{"formula": "ZrScTa4AlZnC4", "sg": "P63/mmc, no. 194", "xc": "ML-r2SCAN", "ΔE_f [eV/atom]": -0.69}